Surrogate-model predictions

Task: estimate the ML-estimated hybrid DFT (HSE06) result for a tungsten–boron defect pair (W(Be)–B(Be)) in bromellite (beryllium monoxide).
Answer: binding energy E_b (energy cost of separating the pair) for B(Be) (q = +1) + W(Be) (q = +2) ⇌ (B(Be)-W(Be)) (q = +3) -1.1 eV

Q: What does estimated DFT (r2SCAN) give for diffusion of interstitial tin in zinc monoxide (P63mc, #186) (wurtzite, neutral)?
A: The migration barrier is 0.9 eV.

Q: What does estimated hybrid DFT (HSE06) give for interstitial Cl next to interstitial Co in diamond cubic Si (Fd-3m) (remark: shallow levels aren't counted)?
A: The E(+/0) - E_VBM is 0.67 eV.

Task: estimate the estimated DFT (r2SCAN) result for the palladium–vacancy pair moving on the tantalum sublattice in tantalum(IV) carbide (Fm-3m, #225) (rock-salt).
Answer: migration barrier 4.02 eV

Q: What does ML-hybrid DFT (HSE06) give for an oxygen–vacancy defect pair (O(i)–V(Al)) in sapphire (aluminum(III) oxide) (remark: shallow levels aren't counted)?
A: The E(3-/5-) - E_VBM is 5.18 eV.

Q: What does ML-predicted hybrid DFT (HSE06) give for a hydrogen–zirconium defect pair (H(i)–Zr(Al)) in rhombohedral lanthanum aluminium oxide (remark: shallow levels aren't counted)?
A: The E_CBM - E(2+/0) is 1.43 eV.

Q: What does surrogate hybrid DFT (HSE06) give for a lithium–phosphorus defect pair (Li(i)–P(O)) in monoclinic hafnium(IV) oxide (P21/c, #14)?
A: The binding energy E_b (energy cost of separating the pair) for P(O) (q = +5) + Li(i) (q = +1) ⇌ (P(O)-Li(i)) (q = +6) is -0.64 eV.

Task: estimate the ML-hybrid DFT (HSE06) result for a nitrogen–strontium defect pair (N(i)–Sr(Mo)) in 2H-moly disulfide.
Answer: binding energy E_b (energy cost of separating the pair) for Fermi energy at mid-gap 1.33 eV

Q: What does estimated hybrid DFT (HSE06) give for a nitrogen–silver defect pair (N(i)–Ag(Ga)) in wurtzite gallium mononitride (P63mc, #186) (remark: shallow levels aren't counted)?
A: The E(+/0) - E_VBM is 1.18 eV.

Q: What does ML-hybrid DFT (HSE06) give for Ga on Si's site next to interstitial N in α-quartz SiO2 (P3221)?
A: The binding energy E_b (energy cost of separating the pair) for Fermi energy at the valence band edge is 1.71 eV.

Q: What does ML-hybrid DFT (HSE06) give for a sulfur–aluminum defect pair (S(O)–Al(Zn)) in indium gallium zinc oxide (P2/m, #10) (an ordered alloy)?
A: The binding energy E_b (energy cost of separating the pair) for neutral defects is -0.15 eV.

Q: What does ML-estimated hybrid DFT (HSE06) give for a fluorine–molybdenum defect pair (F(i)–Mo(Si)) in sinoite (disilicon dinitride oxide)?
A: The binding energy E_b (energy cost of separating the pair) for neutral defects is 2.99 eV.

Q: What does estimated hybrid DFT (HSE06) give for Ca on Ga's site next to O on P's site in zinc-blende GaP (F-43m) (remark: shallow levels aren't counted)?
A: The E(0/-) - E_VBM is 1.81 eV.

Q: What does estimated hybrid DFT (HSE06) give for As on O's site next to Cl on O's site in cubic Y2O3 (Ia-3)?
A: The binding energy E_b (energy cost of separating the pair) for As(O) (q = -1) + Cl(O) (q = 0) ⇌ (As(O)-Cl(O)) (q = -1) is 0.51 eV.

Q: What does ML-hybrid DFT (HSE06) give for Ba on Zr's site next to C on O's site in monoclinic ZrO2 (P21/c)?
A: The binding energy E_b (energy cost of separating the pair) for Ba(Zr) (q = -2) + C(O) (q = +1) ⇌ (Ba(Zr)-C(O)) (q = -1) is 1.56 eV.

Task: estimate the ML-estimated hybrid DFT (HSE06) result for Se on Ge's site next to interstitial Li in diamond-cubic Ge (Fd-3m).
Answer: binding energy E_b (energy cost of separating the pair) for neutral defects 0.16 eV

Q: What does surrogate hybrid DFT (HSE06) give for Mn on Al's site next to Zr on Al's site in wurtzite AlN (P63mc)?
A: The binding energy E_b (energy cost of separating the pair) for Mn(Al) (q = +2) + Zr(Al) (q = +1) ⇌ (Mn(Al)-Zr(Al)) (q = +3) is -1.02 eV.

Q: What does ML-hybrid DFT (HSE06) give for Ag on Si's site next to Zn on Si's site in β-Si3N4 (P63/m)?
A: The binding energy E_b (energy cost of separating the pair) for neutral defects is 0.83 eV.

Q: What does ML-predicted hybrid DFT (HSE06) give for a copper–vacancy defect pair (Cu(i)–V(P)) in zinc blende indium monophosphide?
A: The binding energy E_b (energy cost of separating the pair) for neutral defects is 1.37 eV.

Q: What does ML-estimated hybrid DFT (HSE06) give for Ga on Ti's site next to S on O's site in rutile TiO2 (P42/mnm)?
A: The binding energy E_b (energy cost of separating the pair) for Ga(Ti) (q = -1) + S(O) (q = +2) ⇌ (Ga(Ti)-S(O)) (q = +1) is 0.51 eV.

Q: What does ML-predicted hybrid DFT (HSE06) give for a silicon–rhenium defect pair (Si(Ga)–Re(Ga)) in monoclinic gallium sesquioxide?
A: The binding energy E_b (energy cost of separating the pair) for Re(Ga) (q = +3) + Si(Ga) (q = +1) ⇌ (Re(Ga)-Si(Ga)) (q = +4) is -0.91 eV.

Q: What does ML-predicted hybrid DFT (HSE06) give for Sb migration by the interstitial mechanism in Sc2O3 (Ia-3) (bixbyite, charge +3)?
A: The migration barrier is 1.89 eV.

Task: estimate the ML-estimated hybrid DFT (HSE06) result for a nitrogen–arsenic defect pair (N(O)–As(O)) in magnesium monoxide (Fm-3m, #225) (remark: shallow levels aren't counted).
Answer: E(4+/3+) - E_VBM 0.86 eV

Task: estimate the ML-hybrid DFT (HSE06) result for Br on Si's site next to interstitial K in 3C-SiC (F-43m).
Answer: binding energy E_b (energy cost of separating the pair) for Fermi energy at the conduction band edge 0.98 eV